Estimated by a model fitted to DFT

Crystal & Space group & Case & Functional & Result \\
\hline
wurtzite GaN & - & Cl occupying one N site as a nearest neighbour of the Co interstitial & ML-estimated HSE06 & binding energy (attraction positive) for Cl_N(0) + Co_i(+1) → Cl_N–Co_i(+1) 0.24 eV \\
α-quartz SiO2 & - & one Fe atom in place of a host Si atom immediately neighbouring Hf substituting for Si & ML-estimated HSE06 & energy released by the reaction Fe_Si(-1) + Hf_Si(0) → Fe_Si–Hf_Si(-1) -0.01 eV \\
zircon-type ZrSiO4 & - & As on O's site next to Ni on Si's site & surrogate HSE06 & E_B (neutral) 3.37 eV \\
B4 ZnO & - & first-neighbour pair formed by substitutional Ca on the Zn site and one Ge atom in place of a host Zn atom & ML-estimated HSE06 & complex binding energy with E_F at the conduction band's bottom 0.1 eV \\
rock-salt MgO & - & extra, interstitial Cu atom beside B in place of one Mg atom & ML-HSE06 & binding energy (positive if they attract) (B_Mg(+1) + Cu_i(+1) → B_Mg–Cu_i(+2)) 0.96 eV \\
polar orthorhombic HfO2 & - & complex of a Mg atom occupying a Hf site and an extra, interstitial Ni atom & ML-HSE06 & binding energy with the Fermi level at the host's own trapped hole's level 0.8 eV \\
theta-Al2O3 & C2/m & gallium atom occupying an aluminum site next to interstitial nickel & surrogate HSE06 & association energy for Ga_Al(0) + Ni_i(0) → Ga_Al–Ni_i(0) 0.24 eV \\
Ge-I & - & extra, interstitial Cl atom beside Bi at a Ge site & ML-predicted HSE06 & charge-neutral pair binding energy 0.41 eV \\
quartz-type GeO2 & - & Mg substituting for Ge paired with a Mn_Ge substitution & ML-predicted HSE06 & binding energy associated with Mg_Ge(0) + Mn_Ge(+1) → Mg_Ge–Mn_Ge(+1) 1.13 eV \\
Si-I & - & substitutional S on the Si site and one Cl atom in place of a host Si atom side by side & estimated HSE06 & pair binding energy (Cl_Si(0) + S_Si(0) → Cl_Si–S_Si(0)) 2.7 eV \\
C & Fd-3m & 1NN complex of Mo substituting for C with O on the C sublattice & estimated HSE06 & neutral complex dissociation energy 5.38 eV \\
2H-MoS2 & P63/mmc & Se replacing a S atom paired with an extra, interstitial Be atom & ML-HSE06 & binding energy with pair and constituents neutral 0.04 eV \\
In0.5Ga0.5As, with In and Ga in alternate (001) planes (the real alloy is mostly random) & - & interstitial Ni atom and Mn at a site normally held by In side by side & estimated HSE06 & binding energy associated with Mn_In(0) + Ni_i(+1) → Mn_In–Ni_i(+1) 0.66 eV \\
orthorhombic Si2N2O & - & single Nb atom replacing Si paired with a single Ga atom replacing N at nearest-neighbour distance & ML-estimated HSE06 & binding energy for E_F pinned at the valence band's top -0.01 eV \\
3C-SiC & - & Be_Si-In_Si pair & estimated HSE06 & charge-neutral pair binding energy 0.62 eV \\
zinc-blende GaAs & - & Re_Ga substitution paired with tellurium replacing an arsenic atom & ML-predicted HSE06 & charge-conserving binding energy for Re_Ga(+1) + Te_As(+1) → Re_Ga–Te_As(+2) -0.17 eV \\
wurtzite AlN & P63mc & Be on Al's site next to Ta on Al's site & ML-HSE06 & binding energy at E_F = the conduction band's bottom -0.02 eV \\
monoclinic ZrO2 & - & Mo_Zr substitutional defect next to the V_Zr defect & ML-estimated HSE06 & binding energy of the complex formed via Mo_Zr(+1) + v_Zr(-4) → Mo_Zr–v_Zr(-3) 1.22 eV \\
rutile SnO2 & - & Hf on Sn's site next to interstitial Cl & estimated HSE06 & binding energy for all-neutral constituents 0.41 eV \\
rhombohedral LaAlO3 & R-3c & Ag_Al-Hf_Al complex & ML-predicted HSE06 & neutral binding energy 4.68 eV \\
InGaZnO4 & P2/m & extra, interstitial K atom beside Ge at a Ga site, an ordered alloy & estimated HSE06 & binding energy, neutral complex from neutral partners -0.34 eV \\
bulk 2H-WSe2 & - & O at a Se site next to Sn replacing a W atom & ML-HSE06 & equilibrium binding energy at mid-gap 0.3 eV \\
HfZrO4 & Pc & Ta_Hf-Zr_Hf complex, an ordered alloy & ML-predicted HSE06 & binding energy evaluated at the conduction band's bottom -0.12 eV \\
HfSiO4 & I41/amd & Mo-on-Hf substitution as a nearest neighbour of interstitial Hf & estimated HSE06 & binding energy at E_F = mid-gap 2.05 eV \\
zinc-blende ZnS & - & substitutional Se on the S site as a nearest neighbour of O substituting for S & surrogate HSE06 & binding energy of the neutral pair 0.13 eV \\
zinc-blende GaP & - & one O atom in place of a host P atom directly beside In on the Ga sublattice & ML-predicted HSE06 & stabilization energy of the pair in In_Ga(0) + O_P(-1) → In_Ga–O_P(-1) 0.63 eV \\
wurtzite BeO & P63mc & 1NN complex of one C atom in an interstitial position with In occupying one Be site & estimated HSE06 & binding energy in the neutral charge state 3.49 eV \\
cubic BN & - & Y on B's site next to Zn on B's site & ML-HSE06 & pair binding energy at total charge -1 -0.13 eV \\